Task: estimate the ML-r2SCAN+rVV10 result for glassy (SiO2)0.912(B2O3)0.036(GeO2)0.052 (remark: a learned potential made the glass).
Answer: Young's modulus 61 GPa

Q: What does ML-r²SCAN give for amorphous Fe74B10Nb8Ti8 (remark: a learned potential made the glass; the modulus is about 15% above a fully relaxed glass's)?
A: The Young's modulus is 143 GPa.

Q: What does ML-r2SCAN+rVV10 give for glassy In20S80 (at.%) (remark: a learned potential made the glass)?
A: The Young's modulus is 21.2 GPa.

Task: estimate the ML-r2SCAN+rVV10 result for amorphous Hf57Si40Ti3 oxide (remark: a learned potential made the glass).
Answer: Young's modulus 102 GPa

Q: What does ML-r2SCAN+rVV10 give for amorphous Si61Al39 oxynitride with 50% N (remark: a learned potential made the glass)?
A: The Young's modulus is 178 GPa.

Task: estimate the ML-r2SCAN+rVV10 result for glassy (HfO2)0.529(Al2O3)0.243(P2O5)0.125(Y2O3)0.103 (remark: a learned potential made the glass).
Answer: Young's modulus 118 GPa

Task: estimate the ML-r2SCAN+rVV10 result for glassy (Al2O3)0.394(ZrO2)0.485(Bi2O3)0.121 (remark: a learned potential made the glass).
Answer: Young's modulus 120 GPa

Task: estimate the ML-r2SCAN+rVV10 result for amorphous Y73Zr21Si6 oxide (remark: a learned potential made the glass).
Answer: Young's modulus 117 GPa

Q: What does ML-r2SCAN+rVV10 give for amorphous Zn58Ga21Ge13Co8 oxide (remark: a learned potential made the glass)?
A: The Young's modulus is 91 GPa.

Q: What does ML-r2SCAN+rVV10 give for amorphous Ta oxynitride with 49% N (remark: a learned potential made the glass)?
A: The Young's modulus is 138 GPa.

Q: What does ML-r²SCAN give for glassy Ir76In14Te10 (remark: a learned potential made the glass; the modulus is about 15% above a fully relaxed glass's)?
A: The Young's modulus is 118 GPa.

Task: estimate the ML-r2SCAN+rVV10 result for glassy (SiO2)0.655(B2O3)0.121(MgO)0.195(Al2O3)0.029 (remark: a learned potential made the glass).
Answer: Young's modulus 64 GPa

Task: estimate the ML-r2SCAN+rVV10 result for glassy (Bi2O3)0.538(ZrO2)0.369(TiO2)0.092 (remark: a learned potential made the glass).
Answer: Young's modulus 58 GPa

Q: What does ML-r2SCAN+rVV10 give for glassy Ag8Ge21Te56Se15 (remark: a learned potential made the glass)?
A: The Young's modulus is 23.7 GPa.

Q: What does ML-r2SCAN+rVV10 give for glassy Bi0.58Zr0.42O0.684N0.684 (remark: a learned potential made the glass)?
A: The Young's modulus is 78 GPa.

Q: What does ML-r²SCAN give for amorphous Fe75Ta25 (remark: a learned potential made the glass; the modulus is about 15% above a fully relaxed glass's)?
A: The Young's modulus is 152 GPa.

Q: What does ML-r2SCAN+rVV10 give for HfTaO$_x$ glass (Hf:Ta = 96:4) (remark: a learned potential made the glass)?
A: The Young's modulus is 150 GPa.

Task: estimate the ML-r2SCAN+rVV10 result for glassy Si68N27O5 (2.511 g/cm3) (remark: a learned potential made the glass).
Answer: Young's modulus 146 GPa

Task: estimate the ML-r2SCAN+rVV10 result for glassy (ZnO)0.759(Ga2O3)0.205(SiO2)0.036 (remark: a learned potential made the glass).
Answer: Young's modulus 93 GPa

Q: What does ML-r2SCAN+rVV10 give for glassy Si0.94Al0.06O1.133N0.558 (remark: a learned potential made the glass)?
A: The Young's modulus is 127 GPa.

Task: estimate the ML-r2SCAN+rVV10 result for glassy Te33Se67 (remark: a learned potential made the glass).
Answer: Young's modulus 14.9 GPa

Task: estimate the ML-r2SCAN+rVV10 result for glassy Si0.77Ba0.23O0.529N0.827 (remark: a learned potential made the glass).
Answer: Young's modulus 107 GPa

Q: What does ML-r2SCAN+rVV10 give for glassy Si23Te23Se54 (remark: a learned potential made the glass)?
A: The Young's modulus is 13.0 GPa.

Q: What does ML-r2SCAN+rVV10 give for glassy O (3.394 g/cm3) (remark: a learned potential made the glass)?
A: The Young's modulus is 334 GPa.

Task: estimate the ML-r2SCAN+rVV10 result for amorphous Ge29Sb24Se34Te13 (remark: a learned potential made the glass).
Answer: Young's modulus 26.2 GPa

Q: What does ML-r²SCAN give for melt-quenched amorphous Fe69La31 (remark: a learned potential made the glass; the modulus is about 15% above a fully relaxed glass's)?
A: The Young's modulus is 53 GPa.

Task: estimate the ML-r2SCAN+rVV10 result for amorphous Ge81Mg19 oxide (remark: a learned potential made the glass).
Answer: Young's modulus 63 GPa

Task: estimate the ML-r2SCAN+rVV10 result for amorphous B82Ti18 at 3.061 g/cm³ (remark: a learned potential made the glass).
Answer: Young's modulus 515 GPa

Task: estimate the ML-r2SCAN+rVV10 result for amorphous Zr84Ba16 oxide (remark: a learned potential made the glass).
Answer: Young's modulus 110 GPa

Q: What does ML-r2SCAN+rVV10 give for glassy Ga10Si7Se83 (remark: a learned potential made the glass)?
A: The Young's modulus is 15.0 GPa.

Task: estimate the ML-r2SCAN+rVV10 result for amorphous As37S42Se21 (remark: a learned potential made the glass).
Answer: Young's modulus 14.2 GPa

Task: estimate the ML-r²SCAN result for melt-quenched amorphous Ni55Ti25B20 (remark: a learned potential made the glass; the modulus is about 15% above a fully relaxed glass's).
Answer: Young's modulus 151 GPa